Estimates for ideal, clean interfaces

{"formula": "SrHg (110)/AgLaOS (001) stack", "xc": "estimated r2SCAN+rVV10", "remark": "this method failed a lab check: work of separation", "interfacial work of separation [J m-2]": 1.84}
{"formula": "LaRh2 (110)/VNi3 (001) stack", "xc": "estimated r2SCAN+rVV10", "interfacial work of separation [J m-2]": 4.2}
{"formula": "P63/mmc WSe2(0001) on P2/c ZnWO4(111)", "xc": "estimated r2SCAN+rVV10", "interfacial work of separation [J m-2]": 0.26}
{"formula": "TiAl (001)/Rb2SnCl6 (100) stack", "xc": "estimated r2SCAN+rVV10", "remark": "this method failed a lab check: work of separation", "interfacial work of separation [J m-2]": 0.56}
{"formula": "AuSn (0001)/LaZn (110) stack", "xc": "estimated r2SCAN+rVV10", "interfacial work of separation [J m-2]": 2.64}
{"formula": "Re (0001)/InS (100) stack", "xc": "estimated r2SCAN+rVV10", "remark": "this method failed a lab check: work of separation", "interfacial work of separation [J m-2]": 1.79}
{"formula": "RuO2 (101)/Bi2Te3 (0001) stack", "xc": "estimated r2SCAN+rVV10", "remark": "this method failed a lab check: work of separation", "interfacial work of separation [J m-2]": 0.36}
{"formula": "Tl2PtCl6 (111)/BeS (111)A stack", "xc": "estimated r2SCAN+rVV10", "interfacial work of separation [J m-2]": 0.7}
{"formula": "Al (001)–MgCO3 (10−14) (calcite type) interface", "xc": "estimated r2SCAN+rVV10", "remark": "this method failed a lab check: a work of adhesion's change between two substrates", "interfacial work of separation [J m-2]": 0.34}
{"formula": "TiC (100)/Rh (100) stack", "xc": "estimated r2SCAN+rVV10", "interfacial work of separation [J m-2]": 3.46}
{"formula": "SrCN2 (01-12)/ScPdSb (110) stack", "xc": "estimated r2SCAN+rVV10", "interfacial work of separation [J m-2]": 1.02}
{"formula": "RbBr (100)/AlF3 (10-14) stack", "xc": "estimated r2SCAN+rVV10", "interfacial work of separation [J m-2]": 0.3}